Estimates, from a fitted model

For each compound: ML-estimated refractive index; ML-estimated temperature of fusion [kelvins]
FeNaK$_3$Br$_6$ 1.67 720
K1.9Rb0.1PtF6 1.53 843
Cu$_2$H$_8$Se$_3$Br$_2$O$_{12}$ 1.78 560
Al$_2$Be$_3$Ge$_6$O$_{18}$ 1.66 1805
K$_{0.997}$Na$_{0.003}$GaGeO$_4$ 1.62 1405
La$_2$SeF$_4$ 1.96 1696
Lu$_2$LiCsO$_4$ 1.90 2003
Ho0.09Er0.91FeO3 2.34 1998
Nb$_3$PrRb$_2$CO$_{12}$ 2.00 1416
Cs2H4O4Zn 1.59 677
ZnAlSiO$_5$H 1.70 1451
Na$_2$Ca$_2$S$_3$O$_{12}$ [P2$_1$2$_1$2$_1$] 1.54 1099
Mo$_3$Ca$_2$Rb$_2$O$_{12}$ 1.69 1214
BaH$_2$CClO$_3$ 1.66 852
CuGeS$_3$ 2.66 947
CF$_3$O$_3$SeTl 1.65 446
AgTiCsF$_6$ 1.57 802
BiYSe$_3$ 3.66 1366
KEuVO4 [Pnma] 2.02 1586
LiBe4SbO7 [P63mc] 1.77 1781
CeTe5In6Ge3 3.81 941
AuFS$_3$Zn$_2$ 2.56 1005
FeC4I2O4 1.84 623
Cu$_{0.405}$Sr$_{0.3024}$Ca$_{0.0336}$Ba$_{0.259}$F$_2$ 1.48 1279
CrPtNaF$_6$ 1.60 1004
In2GaSb3 4.02 822
SnMgAs$_2$ 3.25 1051
CrMnGeP$_2$O$_{11}$ 1.80 1216
Rb4Bi2O5 1.87 967
ZnCsI$_3$ 1.90 704
KCdBr3 1.82 703
NdCa$_2$SbO$_6$ [P2$_1$/c] 1.93 2331